ML-DFT (r2SCAN) predicts that hexagonal Y₄MnOSe₆ [P6₃mc] (at a temperature of 300 K) has a frequency ω at which the normalized cumulative κL reaches 90% of 186 cm⁻¹.